Compound	Symmetry	Theory	Bulk modulus B [GPa]
orthorhombic Sc₂ZrSe	Cmcm, orthorhombic	ML-r²SCAN	87
orthorhombic TbAl₃Ag₂I₁₄Br₂	Pna2₁, orthorhombic	ML-r²SCAN+rVV10	10
tetragonal Hf₂SnRu₃	I-4m2, tetragonal	ML-r²SCAN	212
monoclinic Li₆Au₃Tl	P2₁/m, monoclinic	ML-r²SCAN	41
monoclinic Tl₄GeSnO₆	P2₁/m, monoclinic	ML-r²SCAN+U	30
cubic Pd₁₃P₂	P4₁32, cubic	ML-r²SCAN+rVV10	185
Y3Pd3In2Sn	Amm2	ML-r²SCAN	98
orthorhombic Cs₂Pt(CN)₆	Pnma, orthorhombic	ML-r²SCAN	12
trigonal Pb₃PdO₈	P3₂21, trigonal	ML-r²SCAN	65
triclinic La₃Y₂ScGe₆Pd₈	P1, triclinic	ML-r²SCAN	105
tetragonal La₂Y₂Al₈Ga₈Co₃	P4/mmm, tetragonal	ML-r²SCAN	95
tetragonal Na₄Li₂RhSb₄	P4/mnc, tetragonal	ML-r²SCAN+rVV10	36
triclinic C₁₄H₁₆Br₂O₈Zn	P-1, triclinic	ML-r²SCAN+rVV10	18
tetragonal SrMgOF₃	I4/m, tetragonal	ML-r²SCAN+rVV10	82
orthorhombic HgTa₂O₆	Pbcn, orthorhombic	ML-r²SCAN+rVV10	137
triclinic Cs₆Ba₃CaH₁₄	P1, triclinic	ML-r²SCAN	15
orthorhombic FrMnInF₆	Imma, orthorhombic	ML-r²SCAN+U+rVV10	54
trigonal Zn₂GeTe₄	P3, trigonal	ML-r²SCAN+rVV10	34
orthorhombic Ag₈Cd₂₃OsTe₃₂	P222, orthorhombic	ML-r²SCAN+rVV10	43
tetragonal As₂Au₂CN	P4mm, tetragonal	ML-r²SCAN+rVV10	61
hexagonal K₂HfH₆	P-62m, hexagonal	ML-r²SCAN	27
Bi31GeSi16OS31	Pm	ML-r²SCAN+rVV10	30
rhombohedral PdTeO₂	R-3m, rhombohedral	ML-r²SCAN	97
orthorhombic CsCeAuSe₃	Cmcm, orthorhombic	ML-r²SCAN+rVV10	33